Output of a DFT surrogate for materials that may not exist (not first-principles results)

When a-Al$_{2}$O$_{3}$-WO$_{3}$-ZrO$_{2}$ (molar ratio 37.9:57.9:4.1) is calculated with ML-r²SCAN (remark: a learned potential made the glass), the static relative permittivity is 8.
We ran ML-r²SCAN on a-ZrO$_{2}$-Ta$_{2}$O$_{5}$-Sc$_{2}$O$_{3}$ (molar ratio 85.7:7.4:6.9) (remark: a learned potential made the glass) and found that its static relative permittivity is 23.